Rough figures, taken from calculations and perturbed at random

{"formula": "hexagonal lanthana", "case": "V(La)-Hf(La)", "xc": "approximate HSE", "(-2/-3) level's depth below the conduction band minimum [eV]": 0.28}
{"formula": "HfZrO4 (HZO)", "sg": "Pc", "case": "N(O)-La(Zr), ordered alloy", "xc": "approximate HSE", "remark": "La_Zr–N_O(+4) has rearranged away from the named sites; La_Zr–N_O(+4) may not be converged", "(+4/+2) level's depth below the conduction band minimum [eV]": 3.92}
{"formula": "ferroelectric orthorhombic hafnia", "case": "Ti(Hf)-N(O)", "xc": "approximate HSE", "remark": "some electrons of N_O–Ti_Hf(-6) may be the host's own; N_O–Ti_Hf(-6) may not be converged", "(-5/-6) level's depth below the conduction band minimum [eV]": -0.52}
{"formula": "4H-SiC", "sg": "P63mc", "case": "Ti on Si's site next to interstitial O", "xc": "approximate HSE", "(0/-2) level's depth below the conduction band minimum [eV]": 1.17}
{"formula": "baddeleyite (zirconium dioxide)", "case": "Sc(Zr)-La(Zr)", "xc": "approximate HSE", "remark": "the host may rearrange around La_Zr–Sc_Zr(+1); a lower state of La_Zr–Sc_Zr(+1) may be missing; the host may rearrange around La_Zr–Sc_Zr(0)", "(+1/0) level's depth below the conduction band minimum [eV]": 4.39}